compound, method, shortest nearest-neighbour distance across the interface [angstrom]
Mn5Si3-type Ti5Si3(10-10)/hexagonal Sm(0001) stack, ML-r²SCAN+rVV10, 2.85
cubic SiC2N4(111)/hexagonal Pd2Ge(11-21) stack, ML-r²SCAN+rVV10, 1.94
P-3m1 SnSe2(0001) on Cmcm InPO4(010), ML-r²SCAN+rVV10, 2.97
Fm-3m ScSe(100) on R-3c Al2O3(0001), ML-r²SCAN+rVV10, 2.23